TeBaOx glass (Te:Ba = 53:47)
functional: ML-r²SCAN+rVV10
remark: a learned potential made the glass
formation energy relative to the pure elements: -2.02 eV atom⁻¹

ZrLaOx glass (Zr:La = 72:28)
functional: ML-r²SCAN+rVV10
remark: a learned potential made the glass
formation energy relative to the pure elements: -3.71 eV atom⁻¹

HfTaLaOx glass (Hf:Ta:La = 57:38:5)
functional: ML-r²SCAN+rVV10
remark: a learned potential made the glass
formation energy relative to the pure elements: -3.46 eV atom⁻¹

In–Si–Te–S glass (9 at.% In, 21 at.% Si, 17 at.% Te and 53 at.% S)
functional: ML-r²SCAN+rVV10
remark: a learned potential made the glass
formation energy relative to the pure elements: -0.49 eV atom⁻¹

Ta–Sb–Se glass (29 at.% Ta, 49 at.% Sb and 22 at.% Se)
functional: ML-r²SCAN+rVV10
remark: a learned potential made the glass
formation energy relative to the pure elements: -0.16 eV atom⁻¹

Ti–B–C glass (36 at.% Ti, 21 at.% B and 43 at.% C, 2.035 g/cm3)
functional: ML-r²SCAN+rVV10
remark: a learned potential made the glass
formation energy relative to the pure elements: -0.30 eV atom⁻¹

amorphous Ni46Ba36Te18 oxide
functional: ML-r²SCAN+rVV10
remark: a learned potential made the glass
formation energy relative to the pure elements: -2.03 eV atom⁻¹

AlTaHfOx glass (Al:Ta:Hf = 55:29:16)
functional: ML-r²SCAN+rVV10
remark: a learned potential made the glass
formation energy relative to the pure elements: -3.23 eV atom⁻¹